At the ML-r2SCAN+rVV10 level, LiF(110) (rock salt structure) covered by Tl(0001) (remark: this method failed a lab check) shows a work of separation of 0.33 J/m2.

At the ML-r2SCAN+rVV10 level, Pd$_2$Si(10$\bar{1}$1) (Fe2P structure) covered by Pb(001) (remark: this method failed a lab check) shows a work of separation of 1.55 J/m2.

According to ML-r2SCAN+rVV10, MoB(112) (α-MoB structure) covered by Ir(001) (remark: this method failed a lab check) has a work of separation of 5.35 J/m2.

At the ML-r2SCAN+rVV10 level, LaOCl(001) (matlockite structure) covered by CuZn(110) (remark: this method failed a lab check) shows a work of separation of 0.30 J/m2.

According to ML-r2SCAN+rVV10, ZnTiO$_3$(0001) (ilmenite structure) covered by Re(0001) (remark: this method failed a lab check) has a work of separation of 1.29 J/m2.

At the ML-r2SCAN+rVV10 level, B-terminated MoB$_2$(0001) (rhombohedral MoB$_2$ structure) covered by CuAu(101) (remark: this method failed a lab check) shows a work of separation of 2.65 J/m2.

According to ML-r2SCAN+rVV10, YF$_3$(111) (β-YF3 structure) covered by Ir(001) (remark: this method failed a lab check) has a work of separation of 0.72 J/m2.

At the ML-r2SCAN+rVV10 level, LaPO$_4$(001) (monazite structure) covered by NiAl(110) (remark: this method failed a lab check) shows a work of separation of 0.72 J/m2.